triclinic ZnIn₂TeS₃ (P1) / ML-r2SCAN+rVV10 shifted to the HSE06 gap / 589 nm absorption coefficient due to k-conserving transitions 1 per μm
triclinic Mg₃Fe₅Mo₄O₁₆ (P-1) / ML-r2SCAN+U shifted to the HSE06 gap / 589 nm absorption coefficient due to k-conserving transitions 5 per μm
LuAgSnTe3 (Cmcm) / ML-r2SCAN+rVV10 shifted to the HSE06 gap / 589 nm absorption coefficient due to k-conserving transitions 24 per μm
monoclinic AuAsOS (P2₁) / ML-r2SCAN shifted to the HSE06 gap / 589 nm absorption coefficient due to k-conserving transitions 0 per μm
monoclinic Al₅Ag₃Te₃CS₄ (Cc) / ML-r2SCAN+rVV10 shifted to the HSE06 gap / 589 nm absorption coefficient due to k-conserving transitions 0 per μm
trigonal BaCoSeO₆ (P312) / ML-r2SCAN+U shifted to the HSE06 gap / 589 nm absorption coefficient due to k-conserving transitions 0 per μm
cubic NaRaF₃ (Pm-3m) / ML-r2SCAN shifted to the HSE06 gap / 589 nm absorption coefficient due to k-conserving transitions 0 per μm
RbK3In2I6 (C2/m) / ML-r2SCAN+rVV10 shifted to the HSE06 gap / 589 nm absorption coefficient due to k-conserving transitions 0 per μm
rhombohedral CsPaAt₆ (R-3m) / ML-r2SCAN+rVV10 shifted to the HSE06 gap / 589 nm absorption coefficient due to k-conserving transitions 1 per μm
orthorhombic CsMgCd₃Sb₂P (Pmm2) / ML-r2SCAN shifted to the HSE06 gap / 589 nm absorption coefficient due to k-conserving transitions 9 per μm
PrP5O14 (P21/c) / ML-r2SCAN shifted to the HSE06 gap / 589 nm absorption coefficient due to k-conserving transitions 0 per μm
Cs3K2SnP3 (Cmce) / ML-r2SCAN+rVV10 shifted to the HSE06 gap / 589 nm absorption coefficient due to k-conserving transitions 3 per μm
triclinic ZrNb₂VHg₂I₁₈ (P-1) / ML-r2SCAN+rVV10 shifted to the HSE06 gap / 589 nm absorption coefficient due to k-conserving transitions 8 per μm
triclinic Fr₅Mg₂₀Sn₆Sb₉ (P-1) / ML-r2SCAN+rVV10 shifted to the HSE06 gap / 589 nm absorption coefficient due to k-conserving transitions 22 per μm
K5InF8 (Cc) / ML-r2SCAN shifted to the HSE06 gap / 589 nm absorption coefficient due to k-conserving transitions 0 per μm
monoclinic CsAgBaBr₄ (P2₁) / ML-r2SCAN+rVV10 shifted to the HSE06 gap / 589 nm absorption coefficient due to k-conserving transitions 0 per μm